Surrogate-model predictions

LuRh2 (100) [Fd-3m]/Y3TaO7 (010) [C222_1] junction by ML-predicted r2SCAN+rVV10 (remark: this method failed a lab check: work of separation) -> work of separation (WoS) 2.37 J/m2
MoSi2 (101) [I4/mmm]/Li2O (111) [Fm-3m] junction by ML-predicted r2SCAN+rVV10 (remark: this method failed a lab check: work of separation) -> work of separation (WoS) 0.92 J/m2